Surrogate-model predictions

Compound, Space group, System, Theory, Remark, Result
monoclinic HfO2, P21/c, In on Hf's site next to a vacancy of Hf, ML-estimated HSE06, -, "complex binding energy ((In_Hf–Va_Hf)′′′ from In_Hf′ + Va_Hf′′, positive means attraction) 0.08 eV"
diamond cubic Si, Fd-3m, vacancy of Si next to interstitial Cr, estimated HSE06, -, "complex binding energy ((Va_Si–Cr_i)^{•} from Va_Si^{×} + Cr_i^{•}, positive means attraction) 2 eV"
ZnO, -, Cl_i-Va_O, estimated HSE06, -, "complex binding energy (E_F = E_v + E_g/2, positive means attraction) 0.11 eV"
α-quartz SiO2, P3_221, K_i-Cu_i, ML-predicted HSE06, -, "complex binding energy (neutral pair from neutral constituents, positive means attraction) 4.17 eV"
α-Al2O3, -, Cr_i-Si_Al, ML-predicted HSE06, -, "complex binding energy ((Si_Al–Cr_i)^{•••} from Si_Al^{•} + Cr_i^{••}, positive means attraction) -0.68 eV"
β-Si3N4, P63/m, B on Si's site next to S on N's site, estimated HSE06, -, "complex binding energy (neutral pair from neutral constituents, positive means attraction) 5.66 eV"
beta-Ga2O3, -, K_i-Fe_i, surrogate HSE06, -, "complex binding energy ((Fe_i–K_i)^{•} from Fe_i^{×} + K_i^{•}, positive means attraction) 0.16 eV"
GaN, -, Lu_Ga-C_N, surrogate HSE06, shallow levels aren't counted, trap level E_t − E_v (3+/0) 0.29 eV
hexagonal La2O3, P-3m1, interstitial Cu next to interstitial H, ML-predicted HSE06, shallow levels aren't counted, trap level E_t − E_v (2+/0) 3.17 eV
AlAs, -, "Cd interstitial migration, 2+ charge state", estimated r²SCAN, -, migration barrier 0.72 eV
GaSb, -, "vacancy-assisted diffusion of substitutional Ag on Ga sites, 1- charge state", ML-r²SCAN, -, migration barrier 1.6 eV
2H-MoS2, P63/mmc, Ga on Mo's site next to Ge on Mo's site, surrogate HSE06, -, "complex binding energy (neutral pair from neutral constituents, positive means attraction) 0.23 eV"